# A fitted model's guesses for known or invented materials

Calculations on Cu vacancy diffusion in CuCd$_2$GaS$_4$ (I$\bar{4}$) (ion charge: 1, path: the easiest) with ML-HSE06 on a learned potential's paths yield an E$_m$ of 1.35 eV. With ML-HSE06 on a learned potential's paths, we obtain for F interstitial migration in Ba$_2$Eu$_2$OS$_2$F$_2$ (I4/mmm) (ion charge: -1, path: the easiest) an E$_m$ of 0.59 eV. With ML-r2SCAN on a learned potential's paths, we obtain for Zn interstitial migration in Zn$_3$Sc$_3$N$_5$ (P6$_3$/mmc) (ion charge: 3, path: the easiest) an E$_m$ of 0.62 eV. With ML-r2SCAN on a learned potential's paths, we obtain for Zn interstitial migration in ZnSe (F$\bar{4}$3m) (ion charge: 2, path: the easiest) an E$_m$ of 0.55 eV. Calculations on Ag migration by the interstitial mechanism in AgGaO2 (I-42d) (charge: 1, path: the easiest) with ML-r2SCAN on a learned potential's paths yield an E$_m$ of 0.01 eV. Calculations on Sc migration by the vacancy mechanism in Sc3Bi2Se (Immm) (path: the easiest) with ML-r2SCAN+rVV10 on a learned potential's paths yield an E$_m$ of 1.57 eV. With ML-r2SCAN+rVV10 on a learned potential's paths, we obtain for Ca migration by the interstitial mechanism in CaTe3 (Cmcm) (path: the easiest) an E$_m$ of 0.31 eV. With ML-r2SCAN+rVV10 on a learned potential's paths, we obtain for Ga migration by the interstitial mechanism in Ga4SbAs3 (P-43m) (path: the easiest) an E$_m$ of 0.66 eV. Calculations on Ca vacancy diffusion in CaIn$_2$O$_4$ (Pnma) (ion charge: 2, path: the easiest) with ML-HSE06 on a learned potential's paths yield an E$_m$ of 0.94 eV. Calculations on P migration by the vacancy mechanism in Ti2Ta2P3 (C2/m) (path: the easiest) with ML-r2SCAN on a learned potential's paths yield an E$_m$ of 2.21 eV. With ML-r2SCAN+U on a learned potential's paths, we obtain for O migration by the vacancy mechanism in BaZr4Cr6O23 (R-3m) (charge: -2, path: the easiest) an E$_m$ of 0.78 eV. Calculations on O vacancy diffusion in SrTe$_2$O$_5$ (P2$_1$/c) (ion charge: -2, path: the easiest) with ML-HSE06 on a learned potential's paths yield an E$_m$ of 0.53 eV. Calculations on Sc vacancy diffusion in AgScSnS$_3$ (Cmcm) (ion charge: 3, path: the easiest) with ML-r2SCAN on a learned potential's paths yield an E$_m$ of 1.59 eV. With ML-HSE06 on a learned potential's paths, we obtain for N migration by the vacancy mechanism in Ti3N4 (Pnma) (charge: -3, path: the easiest) an E$_m$ of 1.38 eV. With ML-HSE06 on a learned potential's paths, we obtain for Ba vacancy diffusion in Ba$_3$SiO$_5$ (I4$_1$/amd) (ion charge: 2, path: the easiest) an E$_m$ of 1.25 eV. Calculations on Ir vacancy diffusion in Fe$_2$Ni$_2$Ir (P4/nmm) (path: the easiest) with ML-r2SCAN on a learned potential's paths yield an E$_m$ of 2.46 eV. Calculations on Ba vacancy diffusion in Ba$_2$GeO$_4$ (Pnma) (ion charge: 2, path: the easiest) with ML-HSE06 on a learned potential's paths yield an E$_m$ of 1.33 eV. With ML-r2SCAN on a learned potential's paths, we obtain for C vacancy diffusion in Ru$_3$SnC (Pm$\bar{3}$m) (path: the easiest) an E$_m$ of 3.35 eV. Calculations on O vacancy diffusion in MgFe$_2$(PO$_4$)$_2$ (C2/c) (ion charge: -2, path: the easiest) with ML-r2SCAN+U on a learned potential's paths yield an E$_m$ of 0.79 eV. Calculations on Al vacancy diffusion in ordered AlP$_{0.125}$As$_{0.875}$ (F$\bar{4}$3m) (ion charge: 3, path: the easiest) with ML-r2SCAN on a learned potential's paths yield an E$_m$ of 1.95 eV. Calculations on S vacancy diffusion in Rh$_7$Ho$_4$S$_4$ (C2/m) (path: the easiest) with ML-r2SCAN on a learned potential's paths yield an E$_m$ of 2.23 eV. With ML-r2SCAN on a learned potential's paths, we obtain for Cu vacancy diffusion in BaAgCuSe$_2$ (Pnma) (ion charge: 1, path: the easiest) an E$_m$ of 0.57 eV. Calculations on U vacancy migration in Li₂Tl₂USe₄ (C2/m) (ion charge: 1, path: the easiest) with ML-r2SCAN+rVV10 on a learned potential's paths yield an E$_m$ of 1.65 eV. With ML-HSE06 on a learned potential's paths, we obtain for Cu migration by the vacancy mechanism in Cu4TiSe4 (P-43m) (charge: 2, path: the easiest) an E$_m$ of 0.71 eV.